Machine-learning estimates, not calculations

Calculations on C replacing Ga paired with Li at an interstitial site in wurtzite GaN with surrogate hybrid DFT (HSE06) (remark: shallow levels aren't counted) yield a transition level above valence band (+1/0) of 2.9 eV. Calculations on interstitial Cu next to interstitial Mn in β-Ga2O3 (space group C2/m) with ML-estimated hybrid DFT (HSE06) yield a binding energy (positive if they attract) (between neutral defects) of 0.46 eV. With ML-DFT (r2SCAN), we obtain for migration of the As_Si–V_Si pair in 3C-SiC (space group F-43m) (q=-2) a migration barrier of 3.23 eV. Calculations on P replacing Hf paired with Co at an interstitial site in ferroelectric orthorhombic HfO2 with ML-predicted hybrid DFT (HSE06) yield a binding energy (positive if they attract) (P_Hf(+1) + Co_i(+1) → P_Hf–Co_i(+2)) of 0.79 eV.